These calculated values have been blurred a little, so none is exact

bixbyite indium oxide (Ia-3, cubic), C-Al pair (C_O–Al_In) by approximate hybrid DFT (HSE06) (remark: Al_In–C_O(+6) may not be converged; C_O(+6) may not be converged) => binding energy (positive if they attract) (Al_In(0) + C_O(+6) → Al_In–C_O(+6)) 0.99 eV
alpha-alumina (R-3c, rhombohedral), Cl-C pair (Cl_O–C_Al) by approximate hybrid DFT (HSE06) (remark: C_Al–Cl_O can rearrange into a lower defect) => binding energy (positive if they attract) (C_Al(+1) + Cl_O(+1) → C_Al–Cl_O(+2)) 1.05 eV
m-hafnium oxide, Li-Sr pair (Li_i–Sr_Hf) by approximate hybrid DFT (HSE06) (remark: some electrons of Li_i(-1) may be the host's own) => binding energy (positive if they attract) (Fermi level at the conduction band's bottom) 0 eV
beta-Ga2O3 (C2/m), Ca on Ga's site next to Zn on Ga's site by approximate hybrid DFT (HSE06) (remark: the host may rearrange around Ca_Ga–Zn_Ga(+1)) => binding energy (positive if they attract) (Fermi level at the host's own trapped hole's level) 0.26 eV